compound	space group	method	bulk modulus B [GPa]
Ca₂Zn₂In	Cmmm	ML-DFT-LDA	48